compound, functional, remark, change in threshold voltage [V]
amorphous SiO₂/HfO₂ stack with an oxide layer whose cations are 50% promethium and 50% samarium at a combined areal density of 10.9×10¹⁴ cm⁻², ML-r2SCAN, a learned potential made the glass; this method failed a lab check; the HfO2 is largely crystalline, -0.530
a-SiO₂/a-HfO₂ (oxide layer: 75% U + 25% Ca), ML-r2SCAN, a learned potential made the glass; this method failed a lab check; the HfO2 is largely crystalline, -0.289
amorphous SiO2/HfO2 with an oxide layer of 75% W and 25% V, ML-r2SCAN, a learned potential made the glass; this method failed a lab check; the HfO2 is largely crystalline, -0.213
a-SiO₂/a-HfO₂ (oxide layer: 75% Ti + 25% La), ML-r2SCAN, a learned potential made the glass; this method failed a lab check; the HfO2 is largely crystalline, -0.219